Machine-learning estimates, not calculations

Task: estimate the ML-r²SCAN+rVV10 result for La(001) on an YSi(010) substrate (remark: this method has passed no lab check, and failed one on pairs that react).
Answer: work of separation 1.7 J/m²

Task: estimate the ML-r²SCAN+rVV10 result for the Cu(110)/PtGe₂(101) interface.
Answer: work of separation 2.5 J/m²

Task: estimate the ML-r²SCAN+rVV10 result for Ir(111) on a WO₂(100) substrate (remark: this method has passed no lab check, and failed one on pairs that react).
Answer: work of separation 2 J/m²

Q: What does ML-r²SCAN+rVV10 give for the ZrGe₂(010)/Cu₃TaSe₄(110) interface (remark: this method failed a lab check: work of separation)?
A: The work of separation is 1 J/m².

Q: What does ML-r²SCAN+rVV10 give for Im-3m Mo(110) on R-3m NaTmS2(0001) (remark: this method failed a lab check: work of separation)?
A: The work of separation is 1.1 J/m².

Q: What does ML-r²SCAN+rVV10 give for the hexagonal La(0001)/Zr₂Se(010) interface?
A: The work of separation is 2.2 J/m².

Q: What does ML-r²SCAN+rVV10 give for the tetragonal MoO₂(100)/ScPt₃(111) interface?
A: The work of separation is 2.3 J/m².

Task: estimate the ML-r²SCAN+rVV10 result for Pmmn TaNi3(001) on I4/mcm Hf2Ge(101).
Answer: work of separation 4.2 J/m²

Task: estimate the ML-r²SCAN+rVV10 result for Cmcm Hf3AlN(001) on Cmcm Al2TiO5(010) (remark: this method failed a lab check: work of separation).
Answer: work of separation 2 J/m²

Q: What does ML-r²SCAN+rVV10 give for the Zr₅Si₃(0001)/Ba₃SnO(111) interface?
A: The work of separation is 2.2 J/m².

Task: estimate the ML-r²SCAN+rVV10 result for the Mo(110)/Nb₃Au(110) interface.
Answer: work of separation 4.9 J/m²

Q: What does ML-r²SCAN+rVV10 give for Fm-3m MgO(100) on Fm-3m BaSe(100)?
A: The work of separation is 0.4 J/m².

Task: estimate the ML-r²SCAN+rVV10 result for the Ta₂Si(211)/PdGe(101) interface.
Answer: work of separation 3.1 J/m²

Q: What does ML-r²SCAN+rVV10 give for the Bi(0001)/NiSb(10-10) interface?
A: The work of separation is 0.5 J/m².

Q: What does ML-r²SCAN+rVV10 give for the Cr₂AlC(0001)/Li(111) interface?
A: The work of separation is 2.4 J/m².

Task: estimate the ML-r²SCAN+rVV10 result for R-3m PdCoO2(01-12) on I4/mcm CoSn2(101).
Answer: work of separation 1.7 J/m²